Estimates, from a fitted model

Each compound, then its ML-estimated melting point [kelvin]
SiNiO3 | 1800
Nb2NiF12 | 690
C2LuMn (Amm2, No. 38) | 2100
CeSi3 | 1700
In0.927Te0.75Se0.25 | 980
Na2ZnSiS4 | 1100
LuAg (Pm-3m, No. 221) | 1500
Gd57Ru13 | 1300
VPtY | 1900
Nb2Br13Cl3 | 440
Rb3LaF6 | 1200
Eu2CeSn4Ir5 | 1800
Er2O2Te | 2200
NaCs2Cl3 | 820
Ne0.8V0.2 | 110
RbSr2 (Imma) | 670
K2O5 (Pnma) | 590
Ni5Tl2 (R-3m, No. 166) | 1100
Pd3Sb2Se2 | 950
Ca2Nd3In3Te2O15 | 1700
CrZn12 | 850
YCd0.6Mg2.4 | 1000
AlTe3 | 920
Rh5Si3 | 1800